Neural-network predictions for materials that may not exist (not calculations)

We ran ML-r2SCAN with HSE06's shift on amorphous Hf63Zr16Sc14Y7 oxynitride with 47% N (remark: a learned potential made the glass; this method failed a lab check) and found that its predicted band gap energy by the Tauc method is 3.2 eV.

When the (0001) surface of K2BaO2 (P-3m1) is calculated with ML-LDA, the ionization potential (IP) is 1.4 eV.

When Ba5Al2Sn (I4/mcm) is calculated with ML-r2SCAN, the E_form is -0.4 eV per atom.

We ran ML-r2SCAN on amorphous magnesium strontium silicon oxide (Mg₀.₃₉Sr₀.₃₄Si₀.₂₇O₁.₂₇) (remark: a learned potential made the glass) and found that its predicted Eg (with band tails) is 3.9 eV.

We ran ML-PBEsol on tetragonal MnIn₉Cu₁₁B₂Sb (I4/mmm, #139) and found that its electron-phonon resistivity at 300 K is 19 μΩ cm.

When MAX-phase V₂GaC(0001) on top of chalcopyrite-type CuPN₂(100) is calculated with ML-r2SCAN+rVV10 (remark: this method failed a lab check), the ideal work of separation is 4.2 J m⁻².

We ran ML-r2SCAN+rVV10 with HSE06 band edges on Pnma Co2Si(101) on R-3m NaInSe2(01-12) (remark: this method failed a lab check) and found that its electron Schottky barrier is 0.2 eV.

We ran ML-HSE06 on cobalt at the germanium position in orthorhombic Ca₂GeO₄ (Pnma, #62) (remark: further charges may be stable) and found that its ε(0/-1) − Ev is 2.3 eV.

When monolayer ZrSe2 on Mg(10-10) is calculated with ML-r2SCAN+rVV10, the ideal work of separation (unrelaxed) is 0.8 J m⁻².

When triclinic MnF₅ (P1, #1) is calculated with ML-r2SCAN+U+rVV10, the shear modulus is 11 GPa.

We ran ML-r2SCAN on a neutral Tl vacancy in BaPd3Tl2 (P6mm) (Tl-rich) and found that its defect formation energy is 1.3 eV.

When crystalline IrPt on amorphous SiO2 is calculated with ML-r2SCAN (remark: a learned potential made the glass; this method failed a lab check), the effective gate work function φm,eff is 5.3 eV.